Output of a DFT surrogate for real and hypothetical materials

Within ML-RPBE, the (001) surface of Sc2Sn4CuGe3 (space group P4mm) is found to have a ΔE_ads(CO) at the RPBE level of -0.42 eV.